Wherever a method is named below, the value is a machine-learned estimate of what it would give, not a calculation or measurement. Some random noise has been added.

We report the surrogate r²SCAN relaxed interfacial work of separation for the Ru (0001)-on-HfO2 (-111) (baddeleyite type) interface carrying S at a coverage of 0.57 ML (remark: not checked against measurements) as 0.3 J/m2.
With exchange and correlation described by surrogate r²SCAN, the relaxed adhesion energy (work per area to split the interface, minimized over which surface keeps the impurity) for a layer of Cr (110) on a substrate of niobium monoxide-structured NbO (110) with N at 0.83 monolayer coverage sandwiched between them (remark: not checked against measurements) is 3.54 J/m2.
When Sn (100) deposited over 7.8 atoms/nm² of H on ZrO2 (210) (polar orthorhombic hafnia type) (remark: not checked against measurements) is treated with surrogate r²SCAN, the relaxed separation work (lower of the values for leaving the impurity on the film or on the substrate) is 0.4 J/m2.
The surrogate r²SCAN+rVV10 functional places the relaxed interfacial work of separation for rock salt-structured NaCl (001) covered first with Cl at 2.4 atoms per nm² and then with Pb (111) (remark: this method failed a lab check: a work of adhesion's change between two substrates) at 0.20 J/m2.
Q: What is the surrogate r²SCAN relaxed work of separation (impurity left on the energetically preferred surface) for Ni (111) bonded to bismite-structured Bi2O3 (-101) with Cr at 0.42 monolayer coverage in between (remark: not checked against measurements)? A: 2.3 J/m2.
Entry for Zr-terminated aluminium diboride-structured ZrB2 (0001) covered first with 2.9 atoms/nm² of S and then with Ba (110) (remark: not checked against measurements): surrogate r²SCAN work of separation = 1.60 J/m2.
Estimated work of separation for the TiAl (101)/HfO2 (210) (polar orthorhombic hafnia type) stack with a sheet density of 3.5e14 Si atoms per cm² between the layers (remark: not checked against measurements) (surrogate r²SCAN): 1.03 J/m2.
For the relaxed interfacial work of separation for the Zn (0001)/B-terminated CuAl2-structured W2B (001) interface with 2.2e14 F atoms per square centimetre (remark: not checked against measurements), the surrogate r²SCAN value is 1.4 J/m2.
Based on surrogate r²SCAN, the interfacial work of separation (both surfaces relaxed, impurity retained by the one that binds it more strongly) for the interface between Mo (110) and TaN-terminated ε-Fe2N-structured Ta2N (11-21) containing 4.9e14 Si atoms per square centimetre (remark: not checked against measurements) is estimated at about 3.0 J/m2.
The surrogate r²SCAN+rVV10 prediction for the relaxed work of separation (impurity left on the energetically preferred surface) of an overlayer of CuZn (110) on rhombohedral MoB2-structured MoB2 (01-12) with P at 0.22 monolayer coverage at the buried interface (remark: this method has passed no lab check, and failed one on pairs that react) is 2.3 J/m2.
Modelling the Cr (110)/FeB-structured TiB (101) junction incorporating 2/3 ML of S (remark: this method has passed no lab check, and failed one on pairs that react) with surrogate r²SCAN+rVV10, one finds that the separation energy per unit area (after relaxation, impurity kept on the side that minimizes the energy) is 1.35 J/m2.
The surrogate r²SCAN+rVV10 relaxed separation energy per unit area for CuAu (101) on Si-terminated X1 oxyorthosilicate-structured La2SiO5 (010) with 6.5e14 B atoms per square centimetre trapped beneath the film (remark: this method failed a lab check: a work of adhesion's change between two substrates) is about 1.1 J/m2.
If you need the relaxed separation work for the Sn (100)/SiC (11-20) (4H type) stack with S at 1 monolayer coverage between the layers (remark: not checked against measurements), surrogate r²SCAN gives about 0.66 J/m2.
The work of adhesion (energy per area to part the interface into relaxed surfaces, leaving the impurity where the energy is lower) that surrogate r²SCAN+rVV10 assigns to X2 oxyorthosilicate-structured Y2SiO5 (001) covered first with Cr at 0.29 monolayer coverage and then with Cr (110) (remark: this method failed a lab check: a work of adhesion's change between two substrates) is about 1.73 J/m2.
As for an overlayer of Nb (110) on ZrO2 (101) (tetragonal zirconia type) with an amount of C equivalent to 3/4 ML at the buried interface (remark: not checked against measurements), the work of separation with surrogate r²SCAN comes out at 0.64 J/m2.
With the surrogate r²SCAN functional, the relaxed work of separation (cost per unit area of detaching the film, with the impurity on the more favourable face) for Co (0001) bonded to zircon-structured ScPO4 (100) with 6.6 atoms of O per square nanometre in between (remark: not checked against measurements) works out to about 0.2 J/m2.
Turning to the Ag (111)/TaN (001) (rock salt type) interface after the addition of a sheet density of 2.8e14 S atoms per cm² (remark: not checked against measurements), the surrogate r²SCAN work of separation (relaxed, with the impurity staying on whichever surface gives the lower energy) amounts to 0.91 J/m2.
Within surrogate r²SCAN+rVV10, the interfacial work of separation (both surfaces relaxed, impurity retained by the one that binds it more strongly) for an interface holding 0.75 ML of B between CuAu (101) and ZrO2 (001) (tetragonal zirconia type) (remark: this method failed a lab check: a work of adhesion's change between two substrates) comes to 1.7 J/m2.
